Estimated by a model fitted to DFT

According to ML-predicted HSE06, a defect pair of a N interstitial and a missing O atom (N_i–V_O) in o-hafnium dioxide in Pca21 (remark: shallow levels aren't counted) has an E(5+/4+) - E_VBM of 1.1 eV.

At the ML-predicted HSE06 level, a defect pair of a Fe interstitial and a La dopant on a Zr site (Fe_i–La_Zr) in monoclinic zirconium oxide in P21/c (remark: shallow levels aren't counted) shows an E(-/2-) - E_VBM of 5.14 eV.

According to ML-HSE06, a defect pair of a Na interstitial and a Sc dopant on a Si site (Na_i–Sc_Si) in 4H-carborundum (remark: shallow levels aren't counted) has an E(+/0) - E_VBM of 0.13 eV.

At the ML-estimated HSE06 level, a defect pair of a Mo dopant on a Ga site and a Mo dopant on a Ga site (MoGa–MoGa) in CuAu-I ordered InGaAs2 in P-4m2 (alloy with ordered site occupancy) (remark: shallow levels aren't counted) shows an E(+/0) - E_VBM of 0.37 eV.

At the ML-HSE06 level, a defect pair of a missing Al atom and a Se dopant on an O site (VAl–SeO) in α-aluminium oxide in R-3c (remark: shallow levels aren't counted) shows an E(2-/3-) - E_VBM of 3.57 eV.

According to ML-estimated HSE06, interstitial Fe next to interstitial Mn in diamond cubic Si in Fd-3m (remark: shallow levels aren't counted) has an E(2+/+) - E_VBM of 0.34 eV.

At the ML-HSE06 level, Mg on Ga's site next to Y on Ga's site in InGaZnO4 in P2/m (an ordered alloy) (remark: shallow levels aren't counted) shows an E(+/0) - E_VBM of 0.14 eV.

According to estimated HSE06, a defect pair of an O self-interstitial and a Zn dopant on a Ga site (O_i–Zn_Ga) in monoclinic gallia (remark: shallow levels aren't counted) has an E(2+/+) - E_VBM of 0.46 eV.